Machine-learning estimates, not calculations

[estimated r2SCAN+rVV10] Ta(100) (Im-3m) on ZnSb2O6(100) (P42/mnm) (remark: this method failed a lab check: work of separation): work of separation = 4.2 J/m²
[estimated r2SCAN+rVV10] Rh2P(100) (Fm-3m) on Sb2S3(100) (Pnma) (remark: this method failed a lab check: work of separation): work of separation = 2.6 J/m²
[estimated r2SCAN+rVV10] Hf2Ge(211) (I4/mcm) on Cu15Si4(110) (I-43d): work of separation = 3.4 J/m²
[estimated r2SCAN+rVV10] Immm Rb2PtS2(011) on Fm-3m SrSe(100): work of separation = 0.3 J/m²
[estimated r2SCAN+rVV10] IrO2(110) (P42/mnm) on BaS(100) (Fm-3m) (remark: this method failed a lab check: work of separation): work of separation = 1.2 J/m²
[estimated r2SCAN+rVV10] Cmcm InPO4(011) on P42/nmc HfO2(100): work of separation = 1.6 J/m²
[estimated r2SCAN+rVV10] W(100) (Im-3m) on K2PdCl4(001) (P4/mmm) (remark: this method failed a lab check: work of separation): work of separation = 2.1 J/m²
[estimated r2SCAN+rVV10] TiSi(110) (Pnma) on Th(110) (Fm-3m): work of separation = 2.7 J/m²
[estimated r2SCAN+rVV10] I41/amd Sn(101) on C2/c Ta6S(10-1): work of separation = 2.4 J/m²
[estimated r2SCAN+rVV10] GaP(110) (F-43m) on CaMg2As2(0001) (P-3m1): work of separation = 0.8 J/m²
[estimated r2SCAN+rVV10] I4/mcm TiSb2(112) on I41/amd Mo2N(101): work of separation = 3.1 J/m²
[estimated r2SCAN+rVV10] P4/nmm TaMoN(001) on I4/mmm VNi3(101): work of separation = 3.1 J/m²